compound	method	remark	E_c(second layer) - E_c(first layer) [eV]
ZnS0.6875Te0.3125/In0.25Al0.75As0.75P0.25 on In0.25Ga0.75As(110)	ML-HSE06+SOC	this method failed a lab check	0.4
Al0.5625Ga0.4375As0.75P0.25/GaP interface, (001) orientation, at the in-plane lattice constant of GaSb	ML-HSE06+SOC	this method failed a lab check	-0.3